Estimates from a network trained on simulations (not calculations):

When non-crystalline Ni16Se24Si14Te46 is calculated with ML-r2SCAN+rVV10 (remark: a learned potential made the glass), the formation energy is -0.16 eV/atom.